Surrogate-model predictions

Within ML-estimated HSE06, aluminum on the silicon site next to calcium on the silicon site in β-Si3N4 is found to have a complex binding energy for Fermi energy at mid-gap (> 0 is attractive) of -1.31 eV. Within surrogate HSE06, antimony on the scandium site next to an interstitial fluorine atom in C-type Sc2O3 is found to have a complex binding energy for Sb_Sc^{×} + F_i′ → (Sb_Sc-F_i)′ (> 0 is attractive) of 0.29 eV. Within ML-estimated HSE06, selenium on the sulfur site next to an interstitial oxygen atom in molybdenite (MoS2) [P6_3/mmc] is found to have a complex binding energy for Fermi energy at the valence band edge (> 0 is attractive) of -0.07 eV. Within ML-HSE06, Ti on Ge's site next to a vacancy of Ge in alpha-quartz GeO2 [P3121] is found to have a complex binding energy for Ti_Ge^{×} + V_Ge^{×} → (Ti_Ge-V_Ge)^{×} (> 0 is attractive) of 1.07 eV. Bismuth on the carbon site next to oxygen on the carbon site in 4H-SiC was studied in ML-predicted HSE06, where its complex binding energy for Bi_C^{×} + O_C^{×} → (Bi_C-O_C)^{×} (> 0 is attractive) equals 1.65 eV. Within estimated HSE06, a substitutional magnesium atom next to a substitutional antimony atom in cubic diamond (C) is found to have a complex binding energy for Mg_C′′ + Sb_C^{•} → (Mg_C-Sb_C)′ (> 0 is attractive) of 2.48 eV. Within ML-predicted HSE06, Sn on Ga's site next to Te on Sb's site in zinc-blende GaSb [F-43m] is found to have a complex binding energy for Fermi energy at mid-gap (> 0 is attractive) of -0.31 eV. Within surrogate HSE06, beryllium on the tin site next to zinc on the tin site in rutile SnO2 is found to have a complex binding energy for Be_Sn′ + Zn_Sn′ → (Be_Sn-Zn_Sn)′′ (> 0 is attractive) of 0.9 eV. An interstitial iron atom next to a silicon interstitial in c-Si was studied in ML-predicted HSE06, where its complex binding energy for Fermi energy at mid-gap (> 0 is attractive) equals 1.22 eV. F on O's site next to Ge on Zn's site in wurtzite ZnO [P63mc] was studied in ML-estimated HSE06, where its complex binding energy for F_O^{•} + Ge_Zn^{×} → (F_O-Ge_Zn)^{•} (> 0 is attractive) equals 0.48 eV. Within ML-predicted HSE06, aluminum on the indium site next to an interstitial hydrogen atom in zinc-blende InP is found to have a complex binding energy for Al_In^{×} + H_i′ → (Al_In-H_i)′ (> 0 is attractive) of 0.21 eV. Indium on the gallium site next to tungsten on the gallium site in beta-Ga2O3 was studied in ML-predicted HSE06, where its complex binding energy for Fermi energy at mid-gap (> 0 is attractive) equals -0.03 eV. Within estimated HSE06, sulfur on the nitrogen site next to a gallium-site vacancy in wurtzite GaN is found to have a complex binding energy for S_N^{•} + V_Ga′′′ → (S_N-V_Ga)′′ (> 0 is attractive) of 2.9 eV. Within surrogate HSE06, tantalum on the hafnium site next to an interstitial carbon atom in HfO2 [Pca2_1] is found to have a complex binding energy for Fermi energy at mid-gap (> 0 is attractive) of 0.1 eV. Within ML-estimated HSE06, gallium on the boron site next to tin on the boron site in c-BN is found to have a complex binding energy for neutral defects (> 0 is attractive) of 0.21 eV. An interstitial lithium atom next to an interstitial manganese atom in bixbyite In2O3 was studied in ML-estimated HSE06, where its complex binding energy for neutral defects (> 0 is attractive) equals 0.16 eV.